Learned estimates of DFT results for materials that may not exist.

Y2Ni4InGa3 intermetallic (P-4m2) / ML-r2SCAN meta-GGA / interband imaginary permittivity ε″ at 0.75 eV 45.6